Estimates for ideal, clean interfaces

formula & theory & remark & result \\
\hline
Pd2Ge(11-21)/Mo3B2(100) stack & estimated r2SCAN+rVV10 & - & work of separation (WoS) 3.68 J/m2 \\
TiSi(001)/SrNiF6(10-10) stack & estimated r2SCAN+rVV10 & this method failed a lab check: work of separation & work of separation (WoS) 2.98 J/m2 \\
ThN(100)/TmMg(100) stack & estimated r2SCAN+rVV10 & - & work of separation (WoS) 2.72 J/m2 \\
P63/m Nb3Se4(10-10) on P63/m Nb3S4(10-10) & estimated r2SCAN+rVV10 & - & work of separation (WoS) 2.17 J/m2 \\
CsGeI3(11-20)/TiCoSb(110) stack & estimated r2SCAN+rVV10 & - & work of separation (WoS) 1.32 J/m2 \\
TiSe2(0001)/Zr2N2S(0001) stack & estimated r2SCAN+rVV10 & this method failed a lab check: work of separation & work of separation (WoS) 0.72 J/m2 \\
Pm-3m PrCd(100) on P-3m1 Ag2F(10-10) & estimated r2SCAN+rVV10 & - & work of separation (WoS) 3.17 J/m2 \\
BaBiO3(10-1)/InGaAs2(100) [zincblende (110)] stack & estimated r2SCAN+rVV10 & - & work of separation (WoS) 1.7 J/m2 \\
I4/mmm TiH2(101) on P-3m1 Ta2C(10-10) & estimated r2SCAN+rVV10 & - & work of separation (WoS) 4.68 J/m2 \\
Ni(001)/LaOCl(001) interface & estimated r2SCAN+rVV10 & this method failed a lab check: a work of adhesion's change between two substrates & interfacial cleavage energy 0.77 J/m2 \\
Ni(001)/LaPO4(010) interface & estimated r2SCAN+rVV10 & this method failed a lab check: a work of adhesion's change between two substrates & interfacial cleavage energy 0.81 J/m2 \\
Nb5Se4(110)/ZrB2(0001) stack & estimated r2SCAN+rVV10 & - & work of separation (WoS) 2.68 J/m2 \\
Cmmm Ta5B6(111) on Im-3m Na(100) & estimated r2SCAN+rVV10 & - & work of separation (WoS) 1.36 J/m2 \\
Ir(111)/SrPd5(10-10) stack & estimated r2SCAN+rVV10 & - & work of separation (WoS) 3.51 J/m2 \\
DyCl3(010)/CuInSe2(110) stack & estimated r2SCAN+rVV10 & - & work of separation (WoS) 0.23 J/m2 \\
Pb(100)/CuBS2(110) stack & estimated r2SCAN+rVV10 & this method failed a lab check: work of separation & work of separation (WoS) 0.51 J/m2 \\
LuIr2(110)/V2GaC(10-10) stack & estimated r2SCAN+rVV10 & - & work of separation (WoS) 2.91 J/m2 \\
Pt3Ge(101)/TiSe(10-10) stack & estimated r2SCAN+rVV10 & - & work of separation (WoS) 2 J/m2 \\
P63/mmc Be(0001) on Pm-3m TiRu(110) & estimated r2SCAN+rVV10 & - & work of separation (WoS) 4.12 J/m2 \\
Ni(111)/SrGeTeO6(11-22) stack & estimated r2SCAN+rVV10 & this method failed a lab check: work of separation & work of separation (WoS) 1.8 J/m2 \\
CuInS2(101)/MgBr2(0001) stack & estimated r2SCAN+rVV10 & - & work of separation (WoS) 0.17 J/m2 \\
SrAgP(10-10)/Ba3P4(110) stack & estimated r2SCAN+rVV10 & - & work of separation (WoS) 0.76 J/m2 \\
Ni3S2(21-31)/TaN(10-11) (P-6m2) stack & estimated r2SCAN+rVV10 & - & work of separation (WoS) 3.13 J/m2 \\
WC(10-10)/AgCu2PS4(010) stack & estimated r2SCAN+rVV10 & this method failed a lab check: work of separation & work of separation (WoS) 1.13 J/m2 \\
ScB2(11-20)/polar orthorhombic ZrO2(100) stack & estimated r2SCAN+rVV10 & this method failed a lab check: work of separation & work of separation (WoS) 1.99 J/m2 \\
AlAs(111)A/La2O2Se(0001) stack & estimated r2SCAN+rVV10 & - & work of separation (WoS) 1.85 J/m2 \\
Hf(0001)/GdGaO3(001) stack & estimated r2SCAN+rVV10 & this method failed a lab check: work of separation & work of separation (WoS) 3.47 J/m2 \\
NbC(100)/AlN(10-10) stack & estimated r2SCAN+rVV10 & this method failed a lab check: work of separation & work of separation (WoS) 1.66 J/m2 \\
Y6WO12(11-20)/SrS(100) stack & estimated r2SCAN+rVV10 & - & work of separation (WoS) 0.88 J/m2 \\
Co2B(101)/Ta3B2(110) stack & estimated r2SCAN+rVV10 & - & work of separation (WoS) 4.91 J/m2 \\
Pt2Si(101)/SrPd5(10-10) stack & estimated r2SCAN+rVV10 & - & work of separation (WoS) 3.14 J/m2 \\
PtTe2(0001)/BeS(111)B stack & estimated r2SCAN+rVV10 & this method failed a lab check: work of separation & work of separation (WoS) 0.38 J/m2 \\